# Learned estimates of DFT results for real and hypothetical materials (not simulated directly)

Formula & Space group & Theory & Lowest photon energy with direct absorption coefficient α$_{dir}$ ≥ 1 μm⁻¹ [eV] \\
\hline
PdCrF5 & C2/c & ML-r2SCAN+U shifted to the HSE06 gap & 2.8 \\
Li$_{5}$CuF$_{8}$ & R-3m & ML-r2SCAN shifted to the HSE06 gap & 4.1 \\
Cs2U2Ge2O13 & P-1 & ML-r2SCAN shifted to the HSE06 gap & 4.1 \\
K$_{2}$AgCaBr$_{5}$ & Cmc2$_{1}$ & ML-r2SCAN+rVV10 shifted to the HSE06 gap & 4.3 \\
HgIF & P2$_{1}$/m & ML-r2SCAN+rVV10 shifted to the HSE06 gap & 1.9 \\
RbGeBr3 & Pna21 & ML-r2SCAN+rVV10 shifted to the HSE06 gap & 2.6 \\
CdAl$_{3}$SnAs$_{5}$ & P1 & ML-r2SCAN+rVV10 shifted to the HSE06 gap & 1.8 \\
K$_{3}$NaZr$_{2}$O$_{6}$ & C2/m & ML-r2SCAN shifted to the HSE06 gap & 6.0 \\
FeTaSbO6 & P-31c & ML-r2SCAN shifted to the HSE06 gap & 2.8 \\
Cs$_{3}$KTc$_{2}$O$_{8}$ & C2/m & ML-r2SCAN shifted to the HSE06 gap & 1.6 \\
Cs2Mn(SO4)F3 & P21/c & ML-r2SCAN+U shifted to the HSE06 gap & 3.9 \\
CsBiFe$_{2}$Br$_{8}$ & P-1 & ML-r2SCAN+U+rVV10 shifted to the HSE06 gap & 3.0 \\
Cs$_{3}$Ge$_{2}$Cl$_{7}$ & I4/mmm & ML-r2SCAN+rVV10 shifted to the HSE06 gap & 1.8 \\
Cd$_{3}$Si$_{6}$P$_{8}$ & P4$_{3}$32 & ML-r2SCAN shifted to the HSE06 gap & 2.3 \\
C$_{2}$H$_{10}$Ce$_{2}$F$_{10}$N$_{2}$ & C2/c & ML-r2SCAN+rVV10 shifted to the HSE06 gap & 4.2 \\
Ca$_{2}$Bi$_{2}$O$_{5}$ & P2$_{1}$/c & ML-r2SCAN shifted to the HSE06 gap & 3.3 \\
Gd$_{3}$Al$_{5}$O$_{12}$ & Ia-3d & ML-r2SCAN shifted to the HSE06 gap & 6.4 \\
Mg$_{2}$NiAg$_{6}$Sn$_{3}$F$_{24}$ & R3m & ML-r2SCAN shifted to the HSE06 gap & 4.1 \\
CsRb$_{3}$Ca$_{4}$Tl$_{4}$Cl$_{16}$ & I4mm & ML-r2SCAN shifted to the HSE06 gap & 5.1 \\
TlCuF$_{3}$ & P2$_{1}$/m & ML-r2SCAN+U shifted to the HSE06 gap & 4.0 \\
KGe$_{3}$Cl$_{7}$ & C2/m & ML-r2SCAN+rVV10 shifted to the HSE06 gap & 3.9 \\
BaCa$_{5}$Te$_{6}$ & C2/m & ML-r2SCAN+rVV10 shifted to the HSE06 gap & 3.2 \\
Ba$_{2}$Ta$_{2}$O$_{7}$ & P2$_{1}$ & ML-r2SCAN shifted to the HSE06 gap & 5.0 \\
CsSm2CuS4 & Cmcm & ML-r2SCAN shifted to the HSE06 gap & 2.4 \\